Predictions of a model fitted to DFT for possibly hypothetical materials:

Compound & Symmetry & System & Theory & Surface energy γ [J m⁻²] \\
\hline
ZnZrMg & P4mm, No. 99 & (110) facet & ML-r2SCAN+rVV10 & 1.48 \\
Sn2CoZn3 & R-3m & (21-31) surface & ML-DFT-r2SCAN & 0.81 \\
U2K3CsTe6 & C2/m, No. 12 & (201) facet & ML-r2SCAN+rVV10 & 0.38 \\
In2Sr3O6 & R-3c, No. 167 & (10-11) facet & ML-DFT-r2SCAN & 1.17 \\
Cr2VGe & Fm-3m, No. 225 & (110) facet & ML-DFT-r2SCAN & 2.02 \\
YAu4In3 & R-3m & (10-11) surface & ML-DFT-PBEsol & 0.81 \\
Mo5Nb2Ta & I4/mmm, No. 139 & (001) facet & ML-DFT-r2SCAN & 3.17 \\
Al5IrOs3Si & P4mm, No. 99 & (104) facet & ML-DFT-r2SCAN & 2.19 \\
Al16Ag16O7Se24S & C2, No. 5 & (100) facet & ML-DFT-r2SCAN & 0.52 \\
SnRu4Sc3 & Im-3m, No. 229 & (110) facet & ML-DFT-r2SCAN & 1.97 \\
Mg2MnRuN4 & P2/m & (20-1) surface & ML-DFT-r2SCAN & 1.30 \\
SnNb3Li3 & P63/m, No. 176 & (41-50) facet & ML-r2SCAN+rVV10 & 1.33 \\